Values estimated by a neural network for materials that may not exist:

compound & space group & method & predicted VBM–CBM gap [eV] \\
\hline
TiSiO & Cmcm & ML-DFT-r2SCAN & 0.00 \\
Zn$_2$GaTi & Fm-3m & ML-DFT-r2SCAN & 0.00 \\
Zr3VSn2O12 & P21/c & ML-DFT-r2SCAN & 0.89 \\
Ag$_2$Se$_2$O$_3$ & P2$_1$/c & ML-DFT-r2SCAN & 1.59 \\
Cr$_3$NaB$_{24}$ & Im-3m & ML-DFT-r2SCAN & 0.00 \\
Ru3Al2Ge2 & I4/mmm & ML-DFT-PBEsol & 0.00 \\
C$_{11}$H$_{10}$Cl$_4$P$_2$Pd & P-1 & ML-r2SCAN+rVV10 & 2.45 \\
Ga$_3$AlNa$_2$S$_7$ & P1 & ML-DFT-r2SCAN & 3.34 \\
In$_4$Pt$_4$HfZr$_2$ & I-42m & ML-DFT-r2SCAN & 0.67 \\
Cd$_3$ZnTi$_5$Te$_4$S$_8$ & P-43m & ML-r2SCAN+rVV10 & 0.14 \\
Au$_5$LiSi & P4/mmm & ML-DFT-r2SCAN & 0.00 \\
Ni$_3$Cu$_2$Se$_8$ & R-3m & ML-r2SCAN+rVV10 & 0.00 \\